Predictions of a model fitted to DFT for real and hypothetical materials

Compound; Space group; Functional; vF,rms [×10⁵ m/s]
tetragonal ScSi6Al; P4/mmm; ML-DFT (r2SCAN); 6.93
orthorhombic SrRh3Si6 (strontium rhodium silicide); Cmcm; ML-DFT (r2SCAN); 4.32
tetragonal La-Co-Zn compound La2CoZn7; P-4m2; ML-DFT (r2SCAN); 3.57
orthorhombic UNi4Sn2Ge4 (uranium nickel tin germanide); Amm2; ML-DFT (r2SCAN); 2.87
tetragonal As2NbGa2; P4/mbm; ML-DFT (r2SCAN); 5.31
tetragonal Se2Bi5Ga3; P-4m2; ML-DFT (r2SCAN); 7.06
monoclinic Y10Sc5Ag3Ge12 (yttrium scandium silver germanide); P21; ML-DFT (r2SCAN); 1.95
TiMoZnIn; F-43m; ML-DFT (r2SCAN); 4.24
trigonal MgNi2P7Pd4; P3m1; ML-DFT (r2SCAN); 4.66
orthorhombic Ca2TiSiRh3; Amm2; ML-DFT (r2SCAN); 3.74
Sr8MgZn2; C2/m; ML-DFT (r2SCAN); 2.65
La4Pd12Mg; Im-3m; ML-DFT (r2SCAN); 6.42
orthorhombic Ti-Pd-Au compound TiPd6Au2; Fmmm; ML-DFT (r2SCAN); 5.24
orthorhombic La3Au2Zn2Si4 (lanthanum gold zinc silicide); Immm; ML-DFT (r2SCAN); 4.12
monoclinic Na3Hg2PdO6 (sodium mercury palladium oxide); C2/m; ML-DFT (r2SCAN); 1.46
orthorhombic Li-Ca-Ag compound Li2CaAg; Pnna; ML-DFT (r2SCAN); 6.25
tetragonal YAl2GaN (yttrium aluminum gallium nitride); P4/mmm; ML-DFT (r2SCAN); 7.77
tetragonal La2CaRh4As3 (lanthanum calcium rhodium arsenide); P-4m2; ML-DFT (r2SCAN); 3.28
Ba4GeBi4; P42/nmc; ML-r²SCAN+rVV10; 2.39
monoclinic Sc2Ce4Ga3C3 (scandium cerium gallium carbide); C2/c; ML-DFT (r2SCAN); 1.47
cubic Ru-Hf-Sn compound Ru2HfSn; Fm-3m; ML-DFT (r2SCAN); 3.21
Zr3TiZnInNi; F-43m; ML-DFT (r2SCAN); 1.64
rhombohedral La8GeBi3S4; R-3m; ML-r²SCAN+rVV10; 5.34
hexagonal Nd10In3Te3 (neodymium indium telluride); P-62m; ML-DFT (r2SCAN); 2.23
cubic La-Ni-In compound La3Ni6In2; Im-3m; ML-DFT (r2SCAN); 1.94
monoclinic Ag3AlGe2 (silver aluminum germanide); P21/m; ML-DFT (r2SCAN); 7.84
MgCuAl2; Cmcm; ML-DFT (r2SCAN); 9.8
tetragonal La2IrZnC (lanthanum iridium zinc carbide); P4/mmm; ML-DFT (r2SCAN); 5.30
orthorhombic Dy8Sc7Ag8PdRh8; Immm; ML-DFT (r2SCAN); 3.89
cubic As3Ir; Pm-3m; ML-DFT (r2SCAN); 5.87
tetragonal Mg-Pd compound MgPd4; I4/m; ML-DFT (r2SCAN); 2.45
tetragonal Ca-Rh-In-Zn compound Ca2Rh5InZn2; P4/mbm; ML-DFT (r2SCAN); 4.54